Estimates from a network trained on simulations for real and hypothetical materials:

ML-PBEsol+U gives the calcium copper oxide CaCuO₂ in P4/mmm, tetragonal an ionic contribution to the dielectric constant of 10.